Q: What does ML-hybrid DFT (HSE06) give for Nb4 O8 Pb1 Sr2 Te1 in P21/m, No. 11?
A: The estimated energy gap is 1.25 eV.

Q: What does ML-r2SCAN with hybrid band edges give for amorphous Al0.7Tm0.3O1.5 on GaN (remark: a learned potential made the glass; this method failed a lab check; 4f levels left out)?
A: The conduction-edge offset (Al0.7Tm0.3O1.5 relative to GaN) is 2.20 eV.

Task: estimate the ML-hybrid DFT (HSE06) result for the (121) Cr1 Cu1 Se4 Sn1 surface in Imma, No. 74 (from the bulk band edges).
Answer: ionization energy 5.74 eV

Task: estimate the ML-DFT (r2SCAN) result for the (121) Ti3P-type Ta3Si surface.
Answer: work function Φ 4.03 eV